* Mg6SeS5 (C2/m), P on S's site: ML-r²SCAN with HSE06 band edges (remark: further charges may be stable) charge-state transition level (−/0) under the CBM 2.5 eV
* TiNa2TeSe2 (P2_1/m), Te vacancy: ML-DD-RSH-CAM (remark: further charges may be stable) charge-state transition level (−/0) under the CBM 0.3 eV
* CuIrNa2H6 (P-3m1), C dopant on a H site: ML-HSE (remark: further charges may be stable) charge-state transition level (−/0) under the CBM 1.3 eV
* InAgTeS (Cc), Zn dopant on an In site: ML-DD-RSH-CAM (remark: further charges may be stable) charge-state transition level (−/0) under the CBM 1.2 eV